Machine-learning estimates, not calculations

[ML-predicted HSE] monoclinic zirconium(IV) oxide, phosphorus incorporated on the oxygen sublattice neighboring calcium incorporated on the zirconium sublattice (remark: shallow levels aren't counted): (+/3+) defect level below the bottom of the conduction band = 2.59 eV
[ML-HSE] rhombohedral LaAlO3 [R-3c], In on La's site next to Sr on La's site: binding energy E_b (> 0 is attractive) for Fermi energy at mid-gap = 0.03 eV
[ML-r²SCAN] zinc-blende ZnTe, diffusion of the Re_Zn-Vac_Zn complex, q = +1: migration barrier = 1.82 eV
[surrogate HSE] 4H-carborundum [P63mc], platinum incorporated on the carbon sublattice neighboring carbon on the silicon site (remark: shallow levels aren't counted): (0/+) defect level above the top of the valence band = 1.56 eV
[ML-predicted HSE] wurtzite gallium mononitride [P63mc], niobium incorporated on the gallium sublattice neighboring hafnium incorporated on the gallium sublattice (remark: shallow levels aren't counted): (0/+) defect level above the top of the valence band = 3.19 eV
[estimated HSE] α-aluminum(III) oxide [R-3c], copper interstitial defect neighboring an oxygen vacancy defect: binding energy E_b (> 0 is attractive) for Vac_O⁺ + Cu_i⁺ → (Vac_O–Cu_i)²⁺ = 0.89 eV
[ML-estimated HSE] alpha-quartz silicon(IV) oxide [P3221], zirconium incorporated on the silicon sublattice neighboring calcium incorporated on the silicon sublattice (remark: shallow levels aren't counted): (2−/−) defect level above the top of the valence band = 3.52 eV
[ML-predicted HSE] rutile GeO2 [P42/mnm], Li on Ge's site next to Lu on Ge's site: binding energy E_b (> 0 is attractive) for Fermi energy at the valence band edge = 1.73 eV
[ML-HSE] WSe2 [P63/mmc], Ti migration by the interstitial mechanism, bulk 2H, charge +1: migration barrier = 1.58 eV
[ML-predicted HSE] monoclinic hafnium zirconate (HfZrO4) [Pc], oxygen vacancy defect neighboring tellurium incorporated on the oxygen sublattice, chemically ordered alloy (remark: shallow levels aren't counted): (2+/4+) defect level below the bottom of the conduction band = 3.89 eV
[ML-HSE] wurtzite zinc monoxide, sulfur incorporated on the oxygen sublattice neighboring nitrogen incorporated on the oxygen sublattice (remark: shallow levels aren't counted): (+/3+) defect level above the top of the valence band = 0.54 eV
[ML-estimated HSE] fluorite calcium difluoride, tellurium incorporated on the fluorine sublattice neighboring oxygen incorporated on the fluorine sublattice: binding energy E_b (> 0 is attractive) for O_F⁰ + Te_F²⁺ → (O_F–Te_F)²⁺ = 2.5 eV
[surrogate HSE] diamond cubic elemental silicon, manganese interstitial defect neighboring a substitutional arsenic dopant: binding energy E_b (> 0 is attractive) for As_Si⁺ + Mn_i⁰ → (As_Si–Mn_i)⁺ = 0.08 eV
[estimated HSE] monoclinic hafnium(IV) oxide [P21/c], cadmium incorporated on the hafnium sublattice neighboring carbon incorporated on the oxygen sublattice (remark: shallow levels aren't counted): (2+/4+) defect level below the bottom of the conduction band = 3.41 eV
[ML-HSE] β-Ga2O3 [C2/m], Ge on Ga's site next to P on O's site (remark: shallow levels aren't counted): (0/2+) defect level below the bottom of the conduction band = 2.12 eV
[estimated r²SCAN] garnet Y3Al5O12, interstitial palladium (Pd_i) diffusion, q = +1: migration barrier = 0.64 eV
[estimated HSE] hexagonal lanthanum sesquioxide [P-3m1], tin incorporated on the lanthanum sublattice neighboring germanium incorporated on the lanthanum sublattice: binding energy E_b (> 0 is attractive) for Ge_La³⁻ + Sn_La⁻ → (Ge_La–Sn_La)⁴⁻ = 0.23 eV
[estimated HSE] cubic boron nitride (BN) [F-43m], silicon incorporated on the boron sublattice neighboring indium incorporated on the boron sublattice: binding energy E_b (> 0 is attractive) for Fermi energy at the valence band edge = -0.4 eV
[ML-predicted HSE] cubic BAs [F-43m], N on As's site next to N on As's site (remark: shallow levels aren't counted): (2−/−) defect level above the top of the valence band = 1.69 eV
[ML-estimated HSE] bixbyite diindium trioxide, molybdenum incorporated on the indium sublattice neighboring beryllium incorporated on the indium sublattice: binding energy E_b (> 0 is attractive) for Be_In⁻ + Mo_In³⁺ → (Be_In–Mo_In)²⁺ = 1.49 eV
[estimated HSE] zinc-blende GaAs [F-43m], Si on As's site next to interstitial Co: binding energy E_b (> 0 is attractive) for Fermi energy at the valence band edge = 0.48 eV
[ML-predicted HSE] cubic scandium sesquioxide, iron interstitial defect neighboring tellurium incorporated on the oxygen sublattice (remark: shallow levels aren't counted): (+/2+) defect level above the top of the valence band = 2.71 eV
[ML-HSE] monoclinic indium gallium zinc oxide (InGaZnO4) [P2/m], hydrogen interstitial defect neighboring an iron interstitial defect, chemically ordered alloy (remark: shallow levels aren't counted): (2+/3+) defect level above the top of the valence band = 1.37 eV
[surrogate HSE] wurtzite aluminium nitride, nitrogen vacancy defect neighboring iron incorporated on the aluminum sublattice: binding energy E_b (> 0 is attractive) for Fermi energy at mid-gap = 1.17 eV